Within ML-r²SCAN, Cs2Ag(NH2)3 (P42/m) is found to have a CBM effective mass of 0.52 m₀.
cubic AlP(110) on tetragonal CuGaS₂(101) was studied in ML-r²SCAN+rVV10 with HSE06 band edges, where its valence-band offset (AlP minus CuGaS₂) equals -0.33 eV.
Within ML-r²SCAN+rVV10, double-layer YPSe₄ (remark: this method failed a lab check) is found to have a work of separation of 0.238 J/m².
Within ML-HSE, monoclinic Sn₃GeS₄ (Pm) is found to have an electronic contribution to the dielectric constant of 11.7.
Within ML-r²SCAN, the a-HfO₂–crystalline Ti₃Ag interface, with 4.5 interfacial O atoms per nm² (remark: a learned potential made the glass) is found to have an unrelaxed work of adhesion of 3.77 J/m².
orthorhombic Fe₁₄Ni₇Os₃ (Cmcm) was studied in ML-GGA-PBEsol, where its electron-phonon resistivity at 300 K equals 37.5 micro-ohm cm.
the In₀.₃₇₅Ga₀.₆₂₅As₀.₈₁₂₅P₀.₁₈₇₅/In₀.₁₂₅Al₀.₇₅Ga₀.₁₂₅P heterojunction, pseudomorphic on GaAs(001) was studied in ML-HSE06 with spin–orbit coupling (remark: this method failed a lab check), where its conduction-band offset (In₀.₁₂₅Al₀.₇₅Ga₀.₁₂₅P minus In₀.₃₇₅Ga₀.₆₂₅As₀.₈₁₂₅P₀.₁₈₇₅) equals 0.09 eV.
Within ML-r²SCAN, orthorhombic Sc₃SiN₂(105) (Immm) is found to have a surface energy γ of 1.39 J/m².